Neural-network predictions for real and hypothetical materials:

Q: What does ML-r²SCAN give for O<sub>16</sub>RuTi<sub>7</sub> [Immm, no. 71]?
A: The E<sub>f</sub> is -3.02 eV/atom.

Q: What does ML-PBE0 give for B<sub>4</sub>Ba<sub>4</sub>CaMgO<sub>28</sub>Si<sub>8</sub> [Cm, no. 8]?
A: The predicted electronic band gap is 7.46 eV.

Q: What does ML-r2SCAN+rVV10, without spin-orbit coupling, over all directions give for AgCdClS [Fmmm, no. 69]?
A: The m<sub>e</sub>* is 0.249 m_0.

Task: estimate the ML-r²SCAN result for Al<sub>6</sub>Ca<sub>2</sub>O<sub>11</sub> [Pnnm, no. 58] (remark: without LO-TO splitting).
Answer: maximum zone-center phonon frequency (no LO-TO splitting) 973 cm^-1